Estimates, from a fitted model

For each compound: ML-estimated electron affinity [eV]; ML-estimated melting temperature [K]; ML-estimated highest zone-centre phonon frequency [cm⁻¹]
AlK₃I₆ 1.77, 669, 288
K₂CsN 1.17, 613, 309
Rh₂Li₄S₅ 3.99, 1223, 403